Estimates only: a machine-learned model predicted what each named method would give, and no value below is a calculation or measurement. Some random noise has been added.

Our estimated HSE06 estimate of the binding energy for a complex of interstitial Co and the B_i defect at nearest-neighbour separation in WSe2 (P63/mmc) (remark: all defects neutral) is 0.9 eV.
Here the pair binding energy for substitutional H on the O site directly beside one Zn atom in place of a host Sn atom in litharge-type SnO (remark: all defects neutral) is given by estimated HSE06 as about 1.1 eV.
The pair binding energy (neutral charge states, negative if unbound) obtained with estimated HSE06 for interstitial Na and a single C interstitial on neighbouring sites in GeO2 (P3121) is 3.6 eV.
We consider Si at a site normally held by B as a nearest neighbour of Ti at an interstitial site in zinc-blende BAs, for which the estimated HSE06 complex binding energy (sum of the two neutral formation energies minus that of the neutral pair) is 0.2 eV.
For a system consisting of an extra N atom between lattice sites in the first coordination shell of one Ni atom in place of a host Hf atom in polar orthorhombic HfO2, the estimated HSE06 association energy (energy released on pairing, with all species neutral) is 2.6 eV.
With estimated HSE06, the pair binding energy (neutral charge states, negative if unbound) for the 1NN complex of the W_Ga substitutional defect with As at a site normally held by Sb in GaSb is 0.6 eV.
Checked the estimated HSE06 pair dissociation energy (energy needed to split the neutral pair into isolated neutral defects) for InP (F-43m) containing the N-on-P substitution and the vanadium interstitial as nearest neighbours and got 1.7 eV.
For a system consisting of zinc-blende ZnSe containing a vacant Se site and substitutional Sb on the Se site as nearest neighbours, the estimated HSE06 binding energy (separated minus paired, all defects neutral) is 2.3 eV.
The table lists the estimated HSE06 binding energy (drop in energy from two distant neutral defects to one neutral pair) for the nearest-neighbour pair of Se occupying one P site and one Cu atom in an interstitial position in GaP as about 0.2 eV.
For the pairing energy (isolated neutral defects minus neutral pair, positive if bound) of the Cr interstitial paired with interstitial B at nearest-neighbour distance in zinc-blende ZnSe, estimated HSE06 yields 3.2 eV.
We report the estimated HSE06 binding energy (neutral pair relative to its separate neutral parts, positive if bound) for a vacancy on the Ga sublattice and Au at a site normally held by Ga in adjacent positions in the β-Ga2O3 lattice as 2.3 eV.
With the estimated HSE06 functional, the pairing energy (isolated neutral defects minus neutral pair, positive if bound) for a defect pair in hexagonal La2O3 with a single Cr interstitial next to Mn on the La sublattice works out to about 3.94 eV.
The entry for the nearest-neighbour configuration of a single O vacancy and Cd on the Sr sublattice in tetragonal SrTiO3 records the estimated HSE06 pair binding energy (neutral charge states, negative if unbound) as 0.6 eV.
For reference, the estimated HSE06 binding energy (drop in energy from two distant neutral defects to one neutral pair) for the nearest-neighbour pair of a single Sr atom replacing C and a substitutional Be atom in diamond is 5.0 eV.
The pair dissociation energy (energy needed to split the neutral pair into isolated neutral defects) that estimated HSE06 assigns to the nearest-neighbour configuration of Li at an interstitial site and interstitial Fe in GeO2 (P3121) is 0.47 eV.
